compound	method	remark	result
amorphous Si0.6Pr0.4O1.31N0.33 on a GaN substrate	ML-r2SCAN with hybrid band edges	a learned potential made the glass; this method failed a lab check; 4f levels left out	conduction-band offset (Si0.6Pr0.4O1.31N0.33 minus GaN) 2.46 eV
amorphous Hf0.8Ho0.2O1.63N0.18 on 4H-SiC	ML-r2SCAN with hybrid band edges	a learned potential made the glass; this method failed a lab check; 4f levels left out	conduction-band offset (Hf0.8Ho0.2O1.63N0.18 minus 4H-SiC) 0.53 eV
amorphous Pr0.6Sn0.4O1.24N0.31 on a 4H-SiC substrate	ML-r2SCAN with hybrid band edges	a learned potential made the glass; this method failed a lab check; 4f levels left out	conduction-band offset (Pr0.6Sn0.4O1.24N0.31 minus 4H-SiC) -0.86 eV
amorphous Ti0.9Dy0.1O1.95 on a 4H-SiC substrate	ML-r2SCAN with hybrid band edges	a learned potential made the glass; this method failed a lab check; 4f levels left out	conduction-band offset (Ti0.9Dy0.1O1.95 minus 4H-SiC) -0.42 eV
amorphous SiO1.71N0.19 on an InGaAs2 substrate	ML-r2SCAN with hybrid band edges	a learned potential made the glass; this method failed a lab check	conduction-band offset (Si1O1.71N0.19 minus InGaAs2) 4.50 eV
amorphous Zr0.8Si0.2O2 on a SiGe substrate	ML-r2SCAN with hybrid band edges	a learned potential made the glass; this method failed a lab check	conduction-band offset (Zr0.8Si0.2O2 minus SiGe) 1.75 eV
amorphous Si0.8Ga0.2O1.9 on InGaAs2	ML-r2SCAN with hybrid band edges	a learned potential made the glass; this method failed a lab check	conduction-band offset (Si0.8Ga0.2O1.9 minus InGaAs2) 3.70 eV
amorphous Lu0.6Si0.4O1.7 on a GaN substrate	ML-r2SCAN with hybrid band edges	a learned potential made the glass; this method failed a lab check	conduction-band offset (Lu0.6Si0.4O1.7 minus GaN) 2.52 eV